Surrogate-model predictions

Task: estimate the surrogate r2SCAN+rVV10 result for F-43m CdSe(110) on I-42d ZnSnSb2(100).
Answer: work of separation W_sep 0.5 J/m2

Q: What does surrogate r2SCAN+rVV10 give for the zircon-type ZrSiO4(100)/Ce(111) interface (remark: this method failed a lab check: a work of adhesion's change between two substrates)?
A: The work of separation W_sep is 1.6 J/m2.

Task: estimate the surrogate r2SCAN+rVV10 result for the C(110) (diamond type)/Nb(110) interface (remark: this method failed its lab check).
Answer: work of separation W_sep 5.7 J/m2

Task: estimate the surrogate r2SCAN+rVV10 result for I-43m Pd16S7(110) on F-43m ScPdSb(110) (remark: this method failed a lab check: work of separation).
Answer: work of separation W_sep 2.7 J/m2

Task: estimate the surrogate r2SCAN+rVV10 result for the Ti-terminated 312 MAX-type Ti3SiC2(0001)/Pd(111) interface (remark: this method has passed no lab check, and failed one on pairs that react).
Answer: work of separation W_sep 5.6 J/m2

Q: What does surrogate r2SCAN+rVV10 give for P42/mnm RuO2(110) on Pbcn FeAl3Si2(100)?
A: The work of separation W_sep is 2.7 J/m2.

Q: What does surrogate r2SCAN+rVV10 give for P-31m SrSb2O6(10-12) on I41/a SrWO4(001)?
A: The work of separation W_sep is 1.1 J/m2.

Q: What does surrogate r2SCAN+rVV10 give for an orthorhombic CaTiO3(100)/monoclinic PbTi3O7(100) stack?
A: The work of separation W_sep is 1.1 J/m2.

Q: What does surrogate r2SCAN+rVV10 give for a β′-TaRu(110)/monoclinic Ba3P14(010) stack (remark: this method failed a lab check: work of separation)?
A: The work of separation W_sep is 2.7 J/m2.

Q: What does surrogate r2SCAN+rVV10 give for the fluorite-type BaF2(110)/Ba(110) interface (remark: this method failed a lab check: a work of adhesion's change between two substrates)?
A: The work of separation W_sep is 0.5 J/m2.

Q: What does surrogate r2SCAN+rVV10 give for a trigonal CaZn2As2(0001)/rhombohedral RbNdO2(0001) stack?
A: The work of separation W_sep is 0.4 J/m2.

Task: estimate the surrogate r2SCAN+rVV10 result for a cubic NiAl(110)/monoclinic SrBi2O4(100) stack (remark: this method failed a lab check: work of separation).
Answer: work of separation W_sep 0.5 J/m2